Estimates, from a fitted model

For each compound: ML-estimated heat conductivity [W/(m K)]; ML-estimated energy of formation [eV/atom]; ML-estimated volume per atom [Å^3]; ML-estimated melting point [K]; ML-estimated elastic modulus [GPa]
Cs2Sc2Al2Te7 = 0.75, -1.2, 36, 1247, 28.4
Hf0.87Y0.13O1.926 = 2.58, -3.8, 11.7, 2445, 235
Eu2Cd3Se6 = 1.32, -1.3, 27, 1302, 50.1
Cs4PbF6 = 0.430, -2.7, 26, 915, 23.4
Rb3Cd3Bi2F15 = 0.79, -2.6, 16.1, 1032, 53
Nd4ScCr3O12 = 3.13, -3.3, 11.9, 2557, 238
Cs3VSe4 = 0.61, -1.2, 39, 1031, 15.6
TiAg4O4 = 0.99, -1.2, 14.7, 1053, 41.5